## bcc Ta, dilute limit of Sn doping
ML-r²SCAN results
solution energy E_sol (elemental solute reference): -0.36 eV

## amorphous SiO2-HfO2-Sc2O3 (molar ratio 47:43.7:9.3)
ML-r²SCAN with HSE06's shift results
remark: a learned potential made the glass; this method failed a lab check
estimated Tauc optical gap: 5.93 eV

## a-Hf0.8Mg0.2O1.54N0.17/4H-SiC gate stack
ML-r²SCAN with hybrid band edges results
remark: a learned potential made the glass; this method failed a lab check
conduction band lineup (Hf0.8Mg0.2O1.54N0.17 measured from 4H-SiC): 0.65 eV

## Zr6NpTa6B6 [P1]
ML-r²SCAN results
estimated VBM–CBM gap: 0.00 eV